Estimates, from a fitted model

Columns: ML-estimated modulus of compression [gigapascals]; ML-estimated mean atomic volume [Å³]
NRu<sub>3</sub> = 286, 11.8
BN<sub>0.4</sub>As<sub>0.6</sub> = 177, 11.0
As<sub>4</sub>EuNi<sub>4</sub>Rb = 48.3, 19.3
BaF<sub>8</sub>Mg<sub>2</sub>Rb<sub>2</sub> = 49.6, 15.5
P3<sub>2</sub>21 Hg<sub>0.1</sub>Cd<sub>0.9</sub>S = 56, 25
Ibam AuZr2F11 = 24.4, 14.6
N<sub>12</sub>Se = 7.3, 16.2
PbRuS<sub>3</sub> = 76, 19.5
Pb<sub>2</sub>S<sub>2</sub>Tl = 26.0, 28
InPt<sub>2</sub> = 187, 16.7
Cs<sub>2</sub>Sb<sub>3</sub> = 12.3, 46
P<sub>0.98</sub>As<sub>0.02</sub>O<sub>2</sub> = 26.2, 13.5
Y2Zn3Si6O18 = 130, 12.0
Fe<sub>2</sub>O<sub>13</sub>S<sub>2</sub>Sr<sub>5</sub> = 92, 13.3
Fm-3m LiPbSb<sub>2</sub> = 39.0, 26
Fe1.05Te0.99S0.01 = 33.4, 21
Fe1.07Cr0.93O3 = 207, 9.9
Ba<sub>2</sub>O<sub>6</sub>SiTi = 102, 14.3
BaSO<sub>3.95</sub>Se<sub>0.05</sub> = 57, 14.6
GeNiO<sub>3</sub> = 203, 9.8
AlMnO<sub>3</sub> = 205, 9.5
AsH<sub>2</sub>HgKSe<sub>5</sub> = 18.7, 24
Ba<sub>5</sub>Ni<sub>4</sub>P<sub>16</sub>Y = 69, 21
F<sub>6</sub>MoSr = 27.2, 16.4
Cs<sub>0.12</sub>Rb<sub>1.88</sub>S = 18.7, 38
BrO = 8.9, 22
Ca3Cr2Co2S9 = 60, 19.1
GeRe<sub>2</sub> = 265, 14.5
C<sub>6</sub>Hg<sub>2</sub> = 44.0, 15.7
Eu3Zr2Ag3F20 = 63, 13.7
Ta<sub>0.66</sub>W<sub>0.34</sub>B = 327, 10.8
Sn<sub>3</sub>Zr = 81, 23